# Learned estimates of DFT results for known or invented materials

| Crystal | Functional | Remark | Formation energy per atom [eV atom⁻¹] |
|---|---|---|---|
| a-Ge0.347Si0.2N0.453:H (5 at.% H, density 2.748 g/cm³) | ML-r2SCAN+rVV10 | a learned potential made the glass | -0.5 |
| amorphous B32Sr28Si23Hf17 oxide | ML-r2SCAN+rVV10 | a learned potential made the glass | -3.1 |
| a-Si31.6Y6.9O36.8N24.6 | ML-r2SCAN+rVV10 | a learned potential made the glass | -2.3 |
| amorphous Ge/Al-doped In2O3 (8 cation % Ge and 8 cation % Al) | ML-r2SCAN+rVV10 | a learned potential made the glass | -1.9 |
| amorphous zirconium-nitrogen (21 at.% Zr and 79 at.% N, density 2.933 g/cm³) | ML-r2SCAN+rVV10 | a learned potential made the glass | -0.5 |
| amorphous tungsten-cobalt-nitrogen (64 at.% W, 9 at.% Co and 27 at.% N) | ML-r²SCAN | a learned potential made the glass | 0.1 |
| amorphous Ge86Ga9Ta5 oxide | ML-r2SCAN+rVV10 | a learned potential made the glass | -1.8 |
| amorphous Ti/Ta-doped ZrO2 (11 cation % Ti and 10 cation % Ta) | ML-r2SCAN+rVV10 | a learned potential made the glass | -3.6 |
| a-In-Zn-Ge-O (cation ratio In:Zn:Ge = 53:31:16) | ML-r2SCAN+rVV10 | a learned potential made the glass | -1.7 |
| amorphous Ir88Ca12 oxide | ML-r2SCAN+rVV10 | a learned potential made the glass | -1.4 |
| a-(Hf0.83Si0.13Zr0.04)O2 | ML-r2SCAN+rVV10 | a learned potential made the glass | -3.6 |
| cobalt-silicon-phosphorus amorphous alloy (65 at.% Co, 16 at.% Si and 19 at.% P) | ML-r²SCAN | a learned potential made the glass | -0.2 |
| a-Si-Ge-Lu-O (cation ratio Si:Ge:Lu = 50:42:8) | ML-r2SCAN+rVV10 | a learned potential made the glass | -2.5 |
| amorphous hafnium-germanium-antimony (59 at.% Hf, 33 at.% Ge and 8 at.% Sb) | ML-r2SCAN+rVV10 | a learned potential made the glass | -0.5 |
| a-Si-In-Ge-O (cation ratio Si:In:Ge = 46:36:18) | ML-r2SCAN+rVV10 | a learned potential made the glass | -2.3 |
| tantalum-copper-hafnium amorphous alloy (45 at.% Ta, 29 at.% Cu and 26 at.% Hf) | ML-r²SCAN | a learned potential made the glass | 0.1 |
| a-Zn-In-Al-O (cation ratio Zn:In:Al = 50:27:23) | ML-r2SCAN+rVV10 | a learned potential made the glass | -2.0 |
| a-Bi-Si-Ca-O (cation ratio Bi:Si:Ca = 61:27:12) | ML-r2SCAN+rVV10 | a learned potential made the glass | -2.0 |
| amorphous Co55B31Si14 | ML-r²SCAN | a learned potential made the glass | -0.1 |
| amorphous Si15Se80Te5 | ML-r2SCAN+rVV10 | a learned potential made the glass | -0.1 |
| a-Ta-Sc-P-O (cation ratio Ta:Sc:P = 73:21:6) | ML-r2SCAN+rVV10 | a learned potential made the glass | -3.1 |
| amorphous Hf-doped Y2O3 (18 cation % Hf) | ML-r2SCAN+rVV10 | a learned potential made the glass | -3.8 |
| amorphous Sb27Ag10Te63 | ML-r2SCAN+rVV10 | a learned potential made the glass | 0.0 |
| amorphous Hf/Si/Sr-doped Y2O3 (14 cation % Hf, 5 cation % Si and 5 cation % Sr) | ML-r2SCAN+rVV10 | a learned potential made the glass | -3.8 |
| a-Zn-In-Si-O (cation ratio Zn:In:Si = 55:34:11) | ML-r2SCAN+rVV10 | a learned potential made the glass | -1.8 |
| a-Si-Al-Y-O (cation ratio Si:Al:Y = 52:25:23) | ML-r2SCAN+rVV10 | a learned potential made the glass | -3.2 |
| amorphous Si46Fe28B23Ca3 oxynitride with 26% N | ML-r2SCAN+rVV10 | a learned potential made the glass | -2.2 |
| a-(Ga0.86Al0.14)2O3 | ML-r2SCAN+rVV10 | a learned potential made the glass | -2.2 |
| amorphous B46N29H16Si9 at 2.801 g/cm³ | ML-r2SCAN+rVV10 | a learned potential made the glass | -0.4 |
| a-Nb-Hf-Ta-O (cation ratio Nb:Hf:Ta = 39:35:26) | ML-r2SCAN+rVV10 | a learned potential made the glass | -3.2 |
| a-Si-P-B-O (cation ratio Si:P:B = 66:19:15) | ML-r2SCAN+rVV10 | a learned potential made the glass | -2.8 |
| a-Y16.4Si12.3Hf12.3O29.5N29.5 | ML-r2SCAN+rVV10 | a learned potential made the glass | -2.6 |